Estimates, from a fitted model

# ML-estimated bulk modulus [GPa]; ML-estimated room-temperature thermal conductivity [W/(m K)]; ML-estimated volume per atom [Å³/atom]; ML-estimated Vickers hardness [GPa]; ML-estimated shear modulus [GPa]
Pr2WSeO5 = 108, 2.03, 15.59, 5.4, 47.2
hexagonal Hf3GeC2 (P63/mmc, No. 194) = 201, 28.9, 14.49, 4.7, 126
Mg0.46Fe2.54O4 = 185, 7.5, 10.55, 8, 65
NF4As4O6I = 20.6, 1.40, 16.62, 2.1, 10.7
sodium scandium hydride Na3ScH6 = 29.9, 3.87, 12.02, 2.1, 22.8
Ti3AlCo intermetallic = 127, 10.0, 15.42, 8, 66
cubic potassium rubidium manganese fluoride K0.9Rb0.1MnF3 (Pm-3m, No. 221) = 65, 2.68, 14.93, 1.6, 31.5
thulium oxide TmO = 152, 24.4, 13.49, 10, 89
cobalt diboride (CoB2) = 255, 40.4, 7.46, 16, 136
Mo5BGe2 = 253, 16.1, 13.79, 12, 124
Bi0.8As0.2 = 37.0, 5.1, 32.3, 0.32, 15.4
SrNi2 = 83, 19.1, 17.09, 3.8, 31.8
TlSn2Se7H7 = 13.5, 0.73, 21.0, 0.9, 7.1
PbSb6Te8 = 38.0, 0.85, 32.2, 0.61, 19.1
MgC2N2 = 25.2, 5.8, 17.97, 2.1, 10.5
BiNO2Pb = 83, 1.99, 15.67, 2.9, 45.4
barium germanide Ba3Ge8 = 37.1, 4.69, 26.3, 2.1, 20.6
ScGa2AsO7 = 137, 4.74, 12.02, 8, 56
cesium sodium molybdenum oxide Cs0.1Na1.9MoO4 = 47.1, 2.36, 14.52, 2.9, 25.2
monoclinic holmium oxide Ho6O5 (C2/m, No. 12) = 132, 10.5, 15.31, 7.1, 73
hexagonal Fe5Al6Cl3O15 (P63/m, No. 176) = 95, 6.9, 12.81, 7.2, 49.3
I2O10Sr3 = 73, 1.95, 14.49, 2.9, 33.5
Ir0.77Ru0.23 intermetallic = 336, 120, 13.94, 2.5, 219
yttrium titanium sulfide Y0.95Ti0.05S = 96, 21.0, 20.7, 4.8, 49.3
CuV2BaRb2O8 = 49.7, 1.35, 16.26, 3.8, 22.8
Sr(AsF6)F = 38.7, 1.45, 13.39, 1.8, 18.8
Cl3Sn = 14.2, 0.82, 28.7, 0.64, 6.8
AgFe2F5 = 77, 1.78, 13.01, 2.2, 23.8
Fe2CoPb intermetallic = 122, 18.3, 14.19, 3.2, 45.9
cubic CuC2Ga2 (Pn-3m, No. 224) = 96, 9.0, 13.69, 7.2, 53
Mn3.51Sn0.49 intermetallic = 93, 5.8, 13.97, 5.1, 59
cerium bismuth antimonide CeBi0.02Sb0.98 = 69, 2.70, 33.2, 2.8, 31.5